Machine-learning estimates, not calculations

a film of P-4m2 AlInP2(001) [zincblende (100)] on Pnma SrHfO3(010) was studied in surrogate r²SCAN+rVV10, where its separation work equals 1.3 J m-2.
a film of Fm-3m HfB12(110) on Fm-3m Ag(100) was studied in surrogate r²SCAN+rVV10, where its separation work equals 2.5 J m-2.
the Rh(001)–diamond-type C(111) interface was studied in surrogate r²SCAN+rVV10 (remark: this method failed its lab check), where its ideal work of separation (W_sep) equals 2.9 J m-2.
a film of P6/mmm SrPd5(0001) on I-42d CuGaS2(103) was studied in surrogate r²SCAN+rVV10 (remark: this method failed a lab check: work of separation), where its separation work equals 2 J m-2.
P63/mmc Tl(10-10) on R-3m LiCoO2(10-14) was studied in surrogate r²SCAN+rVV10 (remark: this method failed a lab check: work of separation), where its separation work equals 0.8 J m-2.
a film of P6_3/mmc Co(0001) on I4/mmm Li2CN2(100) was studied in surrogate r²SCAN+rVV10 (remark: this method failed a lab check: work of separation), where its separation work equals 0.6 J m-2.
I41/a SrAu2O4(110) on P-3m1 BaMg2Bi2(0001) was studied in surrogate r²SCAN+rVV10, where its separation work equals 2.9 J m-2.
Within surrogate r²SCAN+rVV10, a film of P6_3/mmc Ta3AlC2(0001) on P6_3/mmc Tl(0001) is found to have a separation work of 2.4 J m-2.
a film of I4_1md TaP(001) on P-3m1 Ni2In3(01-11) was studied in surrogate r²SCAN+rVV10, where its separation work equals 3.4 J m-2.
Within surrogate r²SCAN+rVV10, a film of I4/mcm Nb5Ge3(211) on P6_3/mmc Be(0001) is found to have a separation work of 3.2 J m-2.
a film of P-3m1 ZrS2(0001) on P2_1/c Ba2Bi2O5(100) was studied in surrogate r²SCAN+rVV10, where its separation work equals 0.5 J m-2.
Within surrogate r²SCAN+rVV10, a film of Im-3m Ra(100) on Pa-3 PdAs2(100) is found to have a separation work of 1.8 J m-2.